Machine-learning estimates for known or invented materials (not calculations).

According to ML-DFT-HSE06, non-crystalline Ga0.08As0.41Se0.51 (remark: a learned potential made the glass) has a predicted gap without tail states of 2.04 eV.
According to ML-r2SCAN with HSE06's shift, non-crystalline Ta0.51Pb0.32Al0.17O1.85 (remark: a learned potential made the glass; this method failed a lab check) has a predicted Tauc gap of 4.24 eV.
At the ML-DFT-r2SCAN level, Zr2CoIr (Amm2) shows a predicted band gap of 0.00 eV.
According to ML-DFT-r2SCAN, amorphous Al2O3 covered by Os3Ir, with 2 O/nm² at the interface (remark: a learned potential made the glass; this method failed a lab check) has an effective work function of 5.04 eV.
At the ML-r2SCAN, quasi-harmonic to first order level, ScInO3 (#59) shows a mean linear thermal expansion at 300 K by r2SCAN of 5.8 10⁻⁶/K.
At the ML model of a learned potential level, amorphous Al51As44Ta5 oxide shows a density of 3.52 g/cm³.
According to ML-DFT-r2SCAN, the BaCaMgP2(010) surface (#36) has a surface energy of 0.80 J/m2.
At the ML-DFT-r2SCAN level, YMgTiS4 (Imma) shows a bulk modulus of 72 GPa.
At the ML-r2SCAN with HSE06 band edges level, Li in an interstitial position in PbCO3 (lead(II) carbonate) (#62) (remark: further charges may be stable) shows a transition level above valence band (+1/0) of 3.87 eV.
At the ML-DFT-r2SCAN level, a-Ti0.65Ca0.31B0.04 (remark: a learned potential made the glass) shows a density of 2.99 g/cm³.
At the ML-r2SCAN+rVV10 level, non-crystalline silicon magnesium oxynitride (Mg/(Si+Mg) = 0.06, N/(N+O) = 0.39) (remark: a learned potential made the glass) shows a Young's modulus of 137 GPa.
According to ML-r2SCAN+rVV10, Pb2YSnTe5 (#36) has a formation energy of -0.68 eV/atom.
At the ML-r2SCAN+rVV10 level, C13H12N4O2S2 (#2) shows a hole mass of 8.1 m_e.
At the ML-r2SCAN+rVV10 with HSE06 band edges level, a Cd antisite on the Te site in ordered Zn0.5Cd0.5Te (#160) (remark: further charges may be stable) shows a transition level above valence band (0/-1) of 1.44 eV.
At the ML-DFT-r2SCAN level, Li3Dy2Al6Cu3Au6 (#166) shows a plasma frequency of 5.02 eV.
According to ML-r2SCAN on a learned potential's paths, Mg migration by the vacancy mechanism in MgSiAs2 (I-42d) (charge: 2, path: the easiest) has a migration barrier of 0.53 eV.
At the ML-r2SCAN+rVV10 with HSE06 band edges level, rhombohedral SrZrN2(10-14)/tetragonal Cu2CdSiTe4(001) shows a valence offset (film less substrate) of -0.16 eV.
According to ML-optB86b-vdW, GaBr3 (gallium bromide) (#12) has a formation energy of -0.79 eV/atom.
At the ML-HSE06 + SOC level, the junction between MgSSe (Se content 68.75%) and In0.1875Ga0.8125As0.375Sb0.625 (substrate: AlAs0.6875Sb0.3125(001)) (remark: this method failed a lab check) shows an electron barrier from the first layer into the second of -0.51 eV.
According to ML-r2SCAN+rVV10 with HSE06 band edges, a vacant Sn site in BaSnP2 (#122) (remark: further charges may be stable) has a transition level above valence band (+1/0) of 0.37 eV.
According to ML-DFT-r2SCAN, Fr9Te3AtI2O9 (#143) has a hole mass of 9.6 m_e.
At the ML-r2SCAN+rVV10 level, non-crystalline Zr0.46Te0.4In0.14O1.93 (remark: a learned potential made the glass) shows a density of 5.46 g/cm³.
According to ML-DFT-r2SCAN, V3Fe5Zn2 (P4mm) has a predicted band gap of 0.00 eV.
At the ML-r2SCAN with HSE06's shift level, non-crystalline Ta0.75W0.21Nb0.04O2.605 (remark: a learned potential made the glass; this method failed a lab check) shows a predicted Tauc gap of 4.23 eV.